Predictions of a model fitted to DFT for real and hypothetical materials (not calculations)

Within ML-r2SCAN+U, Bi25TiO39 [P1] is found to have a shear modulus μ of 25.6 GPa.
melt-quenched amorphous Zr–Bi–Sr–O–N (27.4 at.% Zr, 10.1 at.% Bi, 2.8 at.% Sr, 33.4 at.% O and 26.3 at.% N) was studied in ML-r2SCAN+rVV10 (remark: a learned potential made the glass), where its elastic modulus equals 107 GPa.
Within ML-r2SCAN+rVV10, ML MoS<sub>2</sub>/WSi<sub>2</sub>(110) is found to have an ideal work of separation (unrelaxed) of 0.95 J/m2.
a Ni(001) coating on MoSi-terminated Mo<sub>3</sub>Si(001) was studied in ML-r2SCAN+rVV10 (remark: this method failed a lab check), where its interfacial work of separation equals 4.53 J/m2.
an Al(111) coating on Si-terminated La<sub>2</sub>SiO<sub>5</sub>(010) was studied in ML-r2SCAN+rVV10 with HSE06 band edges, where its n-SBH equals 1.58 eV.
Within ML-DFT-r2SCAN, Ba<sub>3</sub>Mg<sub>3</sub>Si<sub>2</sub>O<sub>10</sub> [Imm2, No. 44] is found to have a heat of formation of -3.11 eV/atom.
Within an ML model of a learned potential, amorphous Al58Ga19Y13Sc10 oxide is found to have a ρ<sub>mass</sub> of 3.64 g/cm3.
Within ML-r2SCAN+rVV10, the chlorine–tantalum anti-site defect pair in TaCl<sub>3</sub> [P-62m, No. 189] (charge: 0) is found to have a defect formation energy E<sub>form</sub> of a closely spaced antisite pair of 6.58 eV.
Within ML-DFT-HSE06, Y<sub>4</sub>Ti<sub>2</sub>Te<sub>8</sub>S [P4/mmm, No. 123] is found to have a predicted energy band gap of 0.00 eV.
Within ML-r2SCAN+rVV10 with HSE06 band edges, a Fe(110) coating on Sn-terminated SrSnO<sub>3</sub>(010) is found to have an n-SBH of 0.58 eV.
SrZr0.5Ti0.5O3/Ba0.5Ca0.5Sn0.75Ge0.25O3 on LaLuO3(001) was studied in an ML model of a dielectric-dependent hybrid+SOC (remark: this method failed a lab check), where its valence-band offset (SrZr<sub>0.5</sub>Ti<sub>0.5</sub>O<sub>3</sub> minus Ba<sub>0.5</sub>Ca<sub>0.5</sub>Sn<sub>0.75</sub>Ge<sub>0.25</sub>O<sub>3</sub>) equals 0.29 eV.
Within ML-DFT-r2SCAN, SrFeGa2 [Cmmm] is found to have a Drude plasma energy ħΩ_p of 2.35 eV.
Within ML-DFT-HSE06, Y3SbS2 [Immm] is found to have a predicted energy band gap of 0.00 eV.
The V<sub>Sn</sub><sup>0</sup> defect in LuZnSn [P6<sub>3</sub>/mmc, No. 194] (Sn-rich limit) was studied in ML-DFT-r2SCAN, where its formation energy equals 2.59 eV.
The (100) face of SrAu<sub>2</sub>S<sub>4</sub> [I4<sub>1</sub>/a, No. 88] (from the bulk band edges) was studied in ML-DFT-HSE06, where its ionization energy equals 6.49 eV.
Within ML-r2SCAN+U, Cd<sub>2</sub>MnPaO<sub>6</sub> [P-1, No. 2] (T = 300 K) is found to have a k<sub>L</sub> (no isotope scattering) of 2.84 W m⁻¹ K⁻¹.
Ca dissolved in Pd at 600 K was studied in ML-DFT-r2SCAN, where its ΔG<sub>seg</sub> at grain boundaries equals -0.56 eV.
Within ML-HSE06+SOC, the GaSb/Hg<sub>0.1875</sub>Mg<sub>0.8125</sub>Se<sub>0.875</sub>Te<sub>0.125</sub> heterojunction grown on GaSb(001) (remark: this method failed a lab check) is found to have a conduction-band offset (Hg<sub>0.1875</sub>Mg<sub>0.8125</sub>Se<sub>0.875</sub>Te<sub>0.125</sub> minus GaSb) of -0.14 eV.
Tb<sub>2</sub>FeCo<sub>3</sub> [R-3m, No. 166] was studied in ML-DFT-r2SCAN, where its heat of formation equals -0.10 eV/atom.
a hexagonal MoN(10-10)/InSe(0001) (P-6m2) Schottky contact was studied in ML-r2SCAN+rVV10 with HSE06 band edges (remark: this method failed a lab check), where its n-SBH equals -0.10 eV.
Ba0.5Pb0.5TiO3/LaAl0.25Y0.75O3 on PrScO3(001) was studied in an ML model of a dielectric-dependent hybrid+SOC (remark: this method failed a lab check), where its valence-band offset (Ba<sub>0.5</sub>Pb<sub>0.5</sub>TiO<sub>3</sub> minus LaAl<sub>0.25</sub>Y<sub>0.75</sub>O<sub>3</sub>) equals 0.81 eV.
Within ML-r2SCAN+rVV10, the V<sub>Au</sub><sup>0</sup> defect in Pd<sub>7</sub>AuSe<sub>2</sub> [I4/mmm, No. 139] (Au-rich limit) is found to have a formation energy of 1.30 eV.
SrC<sub>3</sub> [P6<sub>3</sub>/mmc, No. 194] was studied in ML-DFT-r2SCAN, where its incompressibility equals 104 GPa.
The (10-2) face of LaSb<sub>2</sub> [P2<sub>1</sub>/c, No. 14] (from the bulk band edges) was studied in ML-r2SCAN+rVV10, where its ionization energy equals 3.95 eV.